Hg1 Lu2 O4 [P-1] by ML-DFT-r2SCAN → hole mass 3.5 m_e